Compound & Symmetry & System & Theory & Remark & Result \\
\hline
Ca3 Pd7 Si2 & R$\bar{3}$m, rhombohedral & - & ML-r2SCAN meta-GGA & - & spectral reflectance R(λ) at 650 nm 61.6 % \\
Al3 La2 Pt4 Sn1 & P$\bar{4}$m2, tetragonal & (112)-oriented surface & ML-r2SCAN meta-GGA & - & direction-averaged surface stress (tensile positive) 1.55 N/m \\
BiSbOS2 & P4/nmm & - & ML-r2SCAN+rVV10 shifted to the HSE06 gap & - & index of refraction at 589 nm for light polarized perpendicular to the c-axis 2.78 \\
Bi1 O3 Zn2 & Pnn2, orthorhombic & - & ML-r2SCAN meta-GGA & - & E(VB) − E(VB−1) 0.106 eV \\
ordered Sr$_{4}$In$_{0.5}$Ga$_{0.5}$Rh & C2/c, monoclinic & - & ML-r2SCAN meta-GGA & - & ω$_{p}$,max 1.99 eV \\
CsAgTlSb & R3m & - & ML-r2SCAN meta-GGA & - & non-SOC r2SCAN band gap 0.77 eV \\
B2 Be1 Co2 Sc1 & P6/mmm, hexagonal & - & ML-r2SCAN meta-GGA & - & interband imaginary permittivity ε″ at 5 eV 8.21 \\
Ag2 Cr3 Zn2 & C2/m, monoclinic & - & ML-r2SCAN meta-GGA & - & product of resistivity and electron mean free path along the most favourable axis 18.7 ×10⁻¹⁶ Ω m² \\
Ba3 Bi2 In6 Li6 & P4/nmm, tetragonal & - & ML-r2SCAN+rVV10 & - & interband imaginary permittivity ε″ at 1.5 eV 18.8 \\
Cs2YLaSe4 & Cm & - & ML-r2SCAN+rVV10 & - & energy of formation including the spin-orbit interaction -2.06 eV per atom \\
melt-quenched amorphous Si$_{18}$Te$_{34}$Se$_{18}$S$_{30}$ & - & - & ML-r2SCAN+rVV10 & a learned potential made the glass & mean coordination number ⟨r⟩ 2.4 \\
Ag1 Te4 V1 & C2/m, monoclinic & - & ML-r2SCAN+rVV10 & - & product of resistivity and electron mean free path along the least favourable axis 142 ×10⁻¹⁶ Ω m² \\